Learned estimates of DFT results for known or invented materials (not simulated directly).

Pm on Zn's site in Zr4Zn4S3O9 (space group R3c) was studied in ML-hybrid DFT (HSE06) (remark: further charges may be stable; 4f levels left out), where its (+/0) charge transition level below the CBM equals 0.33 eV.
CoSr3ON2 (space group P4/mmm) (at 300 K) was studied in ML-DFT (r2SCAN), where its lattice thermal diffusivity equals 2.79 mm²/s.
Within ML-r²SCAN with HSE06 band edges, v_{Se} in Ag2TeSeS2 (space group Cc) (in the growth that favours it most) (remark: further charges may be stable) is found to have a formation energy E_f of the defect with charge +2 for a Fermi level at the top of the valence band of 0.22 eV.
InRb2Br6 (space group P-31m) was studied in ML-r²SCAN+U, where its estimated band gap with SOC equals 0.13 eV.
Within ML-r²SCAN shifted to the HSE06 gap, Sr2Re6S11 (space group R-3c) is found to have an index of refraction at 589 nm for light polarized perpendicular to the c-axis of 3.50.
Within ML-DFT (r2SCAN), Sn2GaV5 (space group I4/mcm) is found to have a logarithmic volume derivative of the magnetic moment of 2.85.
SnIr2La2 (space group Immm) was studied in ML-DFT (r2SCAN), where its ε″ (interband, 0.5 eV) equals 48.
Within ML-r²SCAN+U, MnFeF5 (space group C2/c) is found to have a bulk modulus B of 82 GPa.
Within ML-DFT (r2SCAN), GaIrRh4Sc2B2 (space group P4/mbm) is found to have a density of 9.8 g/cm3.
Cr5In4NiAs9S3 (space group F-43m) was studied in ML-DFT (r2SCAN), where its phonon cut-off frequency ν_max equals 337 cm-1.
Within ML-DFT (r2SCAN), neutral v_{N} in AuIrSr2N (space group P4/mmm) is found to have a vacancy-induced change in total magnetic moment of 0.008 μB.
Within ML-r²SCAN+rVV10 shifted to the HSE06 gap, Ge2SbI (space group R-3m) is found to have a zero-frequency electronic birefringence Δn(0) of 0.49.
PbHf3O (space group Cmcm) was studied in ML-DFT (r2SCAN), where its LSPR quality factor −ε′/ε″ (λ = 633 nm) equals 0.01.
The (0 1 0) face of AlMnBa2N3 (space group C2/c) was studied in ML-DFT (r2SCAN), where its isotropic part of the surface stress tensor (positive for tension) equals 1.11 N/m.
BaSr2NbInO7 (space group C2/c) (at 300 K) was studied in ML-DFT (r2SCAN), where its constant-volume volumetric heat capacity ρc_v equals 2.36 MJ/(m³ K).
the 6H-SiC (000-1)/ScSb interface was studied in ML-r²SCAN with HSE06 band edges (remark: this method failed a lab check), where its Schottky barrier to the valence band equals 1.42 eV.
Within ML-DFT (r2SCAN), PtWO6 (space group R-3) is found to have an estimated band gap volume deformation potential of -0.77 eV.
Within ML-DFT (r2SCAN), Au3Pd2Sc (space group P4/mmm) is found to have a visible transmittance T_vis at a film thickness of 10 nm of 23.8 %.
Pt2BeCa3Sr4Ba6 (space group P4/mmm) was studied in ML-DFT (r2SCAN), where its electronic density of states at the Fermi level N(EF) equals 0.76 per eV per atom.
In4GaPd3La2 (space group P-4m2) was studied in ML-DFT (r2SCAN), where its electronic density of states at the Fermi level N(EF) equals 0.601 per eV per atom.
Within ML-r²SCAN+rVV10, Hg2MgS3 (space group Imm2) is found to have a bulk modulus B of 61 GPa.
Within ML-DFT (r2SCAN), Cu2Ga2InAlCa2 (space group I-4m2) is found to have an absorptive part ε2 of the complex permittivity for 633 nm light of 23.9.
Lu3SbO7 (space group Cmcm) was studied in ML-DFT (r2SCAN), where its Debye temperature from the first moment of the phonon density of states equals 645 K.
Mo3P (space group I-4) was studied in ML-DFT (r2SCAN), where its ε″ (interband, 1.5 eV) equals 42.4.